Calculated results with some random noise added

Formula & Space group & System & Functional & Remark & Result \\
\hline
diamond-cubic Ge & - & Ga_Ge-Ga_Ge associate & approximate HSE & Ga_Ge–Ga_Ge(0) may not be converged & complex binding energy for neutral defects (energy released on pairing) -0.47 eV \\
wurtzite GaN & P63mc & Sc on Ga's site next to a vacancy of Ga & approximate HSE & Sc_Ga–v_Ga can rearrange into a lower defect & complex binding energy for (Sc_Ga–Va_Ga)⁻¹ from Sc_Ga⁰ + Va_Ga⁻¹ (energy released on pairing) 0.12 eV \\
wurtzite AlN & P63mc & B on Al's site next to C on N's site & approximate HSE & - & complex binding energy for (B_Al–C_N)⁰ from B_Al⁰ + C_N⁰ (energy released on pairing) 1.15 eV \\
h-BN & P63/mmc & Al on B's site next to C on B's site & approximate HSE & - & complex binding energy for (Al_B–C_B)⁰ from Al_B⁰ + C_B⁰ (energy released on pairing) 0.24 eV \\
zinc-blende GaAs & F-43m & Cu on Ga's site next to N on As's site & approximate HSE & - & complex binding energy for (Cu_Ga–N_As)⁻¹ from Cu_Ga⁻¹ + N_As⁰ (energy released on pairing) 0.21 eV \\
hexagonal La2O3 & - & Y_La-Va_La associate & approximate HSE & - & complex binding energy for Fermi energy at mid-gap (energy released on pairing) 0.56 eV \\
rhombohedral AlLaO3 & - & F_O-H_i associate & approximate HSE & - & complex binding energy for (F_O–H_i)⁰ from F_O⁺¹ + H_i⁻¹ (energy released on pairing) 0.62 eV \\
bixbyite In2O3 & - & Sn_In-Sn_In associate & approximate HSE & - & complex binding energy for (Sn_In–Sn_In)⁺² from Sn_In⁺¹ + Sn_In⁺¹ (energy released on pairing) -0.55 eV \\
zinc-blende CSi & - & B_Si-Va_C associate & approximate HSE & - & complex binding energy for neutral defects (energy released on pairing) 3.14 eV \\
beta-Ga2O3 & C2/m & C on O's site next to Fe on Ga's site & approximate HSE & the host may rearrange around C_O–Fe_Ga(+5); C_O–Fe_Ga(+5) may not be converged & complex binding energy for (C_O–Fe_Ga)⁺⁵ from C_O⁺⁴ + Fe_Ga⁺¹ (energy released on pairing) 0.79 eV \\
zinc-blende AlAs & F-43m & H_i-H_i associate & approximate HSE & - & complex binding energy for neutral defects (energy released on pairing) 2.82 eV \\
zircon-type O4SiZr & - & Al_Si-N_O associate & approximate HSE & Al_Si–N_O(+6) has rearranged away from the named sites; Al_Si–N_O(+6) may not be converged; N_O(+5) can rearrange into a lower defect; N_O(+5) may not be converged; the host may rearrange around N_O(+5) & complex binding energy for (Al_Si–N_O)⁺⁶ from Al_Si⁺¹ + N_O⁺⁵ (energy released on pairing) 5.4 eV \\
α-CaF2 & - & O_F-F_i associate & approximate HSE & O_F–F_i(-2) is lower with its parts further apart & complex binding energy for (O_F–F_i)⁻² from O_F⁻¹ + F_i⁻¹ (energy released on pairing) -0.41 eV \\
zinc-blende GeSi & - & B_Ge-B_Ge associate, alloy with ordered site occupancy & approximate HSE & - & complex binding energy for neutral defects (energy released on pairing) -0.25 eV \\
alpha-quartz O2Si & - & N_O-Zr_Si associate & approximate HSE & - & complex binding energy for neutral defects (energy released on pairing) -0.03 eV \\
monoclinic HfO2 & - & C_O-Ta_Hf associate & approximate HSE & - & complex binding energy for (C_O–Ta_Hf)⁺² from C_O⁺¹ + Ta_Hf⁺¹ (energy released on pairing) 0.33 eV \\